{"formula": "Pr₂Sn₂O₇ pyrochlore", "xc": "ML-DFT-HSE06", "remark": "4f levels left out", "predicted smallest direct gap [eV]": 4.52}